A fitted model's guesses for possibly hypothetical materials (not calculations).

[ML-DFT (r2SCAN)] Cs4NbVNi2S8 (C2/m): linear pressure coefficient of E_g = -15 meV/GPa
[ML-r2SCAN+rVV10] ZrC5H5Br3 (P-1): linear pressure coefficient of E_g = -66 meV/GPa
[ML-r2SCAN+U] triclinic CaMoAs₂WO₁₀ (P1̄): linear pressure coefficient of E_g = -16 meV/GPa
[ML-r2SCAN+rVV10] orthorhombic SbSe (Pbcn): linear pressure coefficient of E_g = -123 meV/GPa
[ML-r2SCAN+rVV10] C3H10N2TeZn (Pbcm): linear pressure coefficient of E_g = 141 meV/GPa
[ML-r2SCAN+U] orthorhombic Ac₂LaNdTeSO₄ (Pmmn) (remark: 4f levels left out): linear pressure coefficient of E_g = 14 meV/GPa
[ML-DFT (r2SCAN)] orthorhombic Ca₄Al₂Ru₂CO₁₄ (Fddd): linear pressure coefficient of E_g = -2 meV/GPa
[ML-DFT (r2SCAN)] triclinic V₂GaCo₂Se₄O₁₅ (P1̄): linear pressure coefficient of E_g = -19 meV/GPa
[ML-DFT (r2SCAN)] Sr4Ga10GePd2O25 (P1): linear pressure coefficient of E_g = 11 meV/GPa
[ML-r2SCAN+rVV10] cubic ZnSc₂Te₄ (Fd3̄m): linear pressure coefficient of E_g = -35 meV/GPa
[ML-DFT (r2SCAN)] AgZnInS3 (P21): linear pressure coefficient of E_g = 31 meV/GPa
[ML-r2SCAN+rVV10] monoclinic FrCu₂ICl₂ (P2₁/m): linear pressure coefficient of E_g = 99 meV/GPa
[ML-r2SCAN+U] monoclinic Nb₆V₃O₁₁ (C2/m): linear pressure coefficient of E_g = -5 meV/GPa
[ML-DFT (r2SCAN)] monoclinic LaO₂ (C2/m): linear pressure coefficient of E_g = 13 meV/GPa
[ML-DFT (r2SCAN)] tetragonal Ba₃Cu₂Fe₂Te₅Se₂ (I4/mmm): linear pressure coefficient of E_g = -25 meV/GPa